# Surrogate-model predictions (not calculations)

According to ML-DFT-r2SCAN, W and Ge on each other's sites in Fe2WGe in Fm-3m (charge: 0) has an energy to exchange two nearby atoms of 1.3 eV. According to ML-DFT-r2SCAN, Ca and Ba on each other's sites in Ba4CaO5 in I4/m (charge: 0) has an energy to exchange two nearby atoms of -0.2 eV. At the ML-DFT-r2SCAN level, C/S site exchange in Ca4CS in P2/m (charge: 0) shows an energy to exchange two nearby atoms of 1.8 eV. According to ML-DFT-r2SCAN, Nb and Hf on each other's sites in HfNbN2 in P4/mmm (charge: 0) has an energy to exchange two nearby atoms of -0.3 eV. According to ML-DFT-r2SCAN, Sn/Li site exchange in Li2Ho5Sn9 in P4/nmm (charge: 0) has an energy to exchange two nearby atoms of 1.3 eV. According to ML-DFT-r2SCAN, Zr/Cu site exchange in Cu2ZrO4 in I41/a (charge: 0) has an energy to exchange two nearby atoms of 2.4 eV. According to ML-r2SCAN+U, Mn and As on each other's sites in MnAs2TeO7 in P-1 (charge: 0) has an energy to exchange two nearby atoms of 2.0 eV. According to ML-r2SCAN+rVV10, Bi/Sb site exchange in BiSbTe3 in R3m (charge: 0) has an energy to exchange two nearby atoms of -0.1 eV. According to ML-DFT-r2SCAN, Al/La site exchange in LaAlO3 in Pnma (charge: 0) has an energy to exchange two nearby atoms of 7.7 eV. At the ML-r2SCAN+rVV10 level, Bi and Zr on each other's sites in Zr5Bi in C2/m (charge: 0) shows an energy to exchange two nearby atoms of 1.2 eV. According to ML-DFT-r2SCAN, Sr/Y site exchange in Sr3Y2Si3 in Fmm2 (charge: 0) has an energy to exchange two nearby atoms of 0.3 eV. At the ML-DFT-r2SCAN level, Ca and Ba on each other's sites in BaCa3Mg2 in P4/mmm (charge: 0) shows an energy to exchange two nearby atoms of -0.1 eV. At the ML-DFT-r2SCAN level, Ca/Fe site exchange in CaMn6Fe6 in P6/mmm (charge: 0) shows an energy to exchange two nearby atoms of 2.2 eV. According to ML-DFT-r2SCAN, Se/V site exchange in V2Se in Pnma (charge: 0) has an energy to exchange two nearby atoms of 3.8 eV. At the ML-DFT-r2SCAN level, Rh/Fe site exchange in Fe5Rh6Cu in Cmmm (charge: 0) shows an energy to exchange two nearby atoms of 0.2 eV. According to ML-DFT-r2SCAN, Tm/Au site exchange in TmMgAu2 in Fm-3m (charge: 0) has an energy to exchange two nearby atoms of 2.9 eV. According to ML-DFT-r2SCAN, Ga/Zr site exchange in GaZr7N8 in Fm-3m (charge: 0) has an energy to exchange two nearby atoms of 1.3 eV. According to ML-DFT-r2SCAN, Sn/Cd site exchange in Pr2CdSn4 in Pnma (charge: 0) has an energy to exchange two nearby atoms of 0.5 eV. At the ML-DFT-r2SCAN level, Li/Si site exchange in LiSi(CO3)(OH) in Pmn21 (charge: 0) shows an energy to exchange two nearby atoms of 3.3 eV. At the ML-DFT-r2SCAN level, Pd/Ti site exchange in Ti15PdAu4 in P4/mmm (charge: 0) shows an energy to exchange two nearby atoms of 0.4 eV. At the ML-DFT-r2SCAN level, Zr and Sr on each other's sites in SrZrO3 in Pnma (charge: 0) shows an energy to exchange two nearby atoms of 3.7 eV. At the ML-DFT-r2SCAN level, P/La site exchange in LaP2 in Cc (charge: 0) shows an energy to exchange two nearby atoms of 4.3 eV. At the ML-r2SCAN+rVV10 level, Cd and Mg on each other's sites in MgCdTe2 in P-4m2 (charge: 0) shows an energy to exchange two nearby atoms of 0.0 eV. According to ML-DFT-r2SCAN, Ge/Ga site exchange in Ga4Ge3 in C2/m (charge: 0) has an energy to exchange two nearby atoms of 0.5 eV. At the ML-r2SCAN+rVV10 level, Ge/Sc site exchange in GeSc2Te4 in R-3m (charge: 0) shows an energy to exchange two nearby atoms of 0.8 eV. According to ML-DFT-r2SCAN, Nb/Be site exchange in BaTa2BeNb2O12 in P-1 (charge: 0) has an energy to exchange two nearby atoms of 2.0 eV. At the ML-DFT-r2SCAN level, Cr/Y site exchange in YCr2 in P63/mmc (charge: 0) shows an energy to exchange two nearby atoms of 1.8 eV. According to ML-DFT-r2SCAN, Pb/Ta site exchange in Pb2LuTaO6 in P21/m (charge: 0) has an energy to exchange two nearby atoms of 2.5 eV. According to ML-DFT-r2SCAN, Ge/Si site exchange in Al3VSi7Ge in Amm2 (charge: 0) has an energy to exchange two nearby atoms of -0.3 eV. At the ML-r2SCAN+rVV10 level, Ca/Rb site exchange in Rb2CaCdAs2 in P-4m2 (charge: 0) shows an energy to exchange two nearby atoms of 0.9 eV. According to ML-DFT-r2SCAN, Sn/Sm site exchange in SmPtSn in Pnma (charge: 0) has an energy to exchange two nearby atoms of 2.6 eV. At the ML-DFT-r2SCAN level, Ga/Y site exchange in GaYCuS3 in Cmcm (charge: 0) shows an energy to exchange two nearby atoms of 1.1 eV.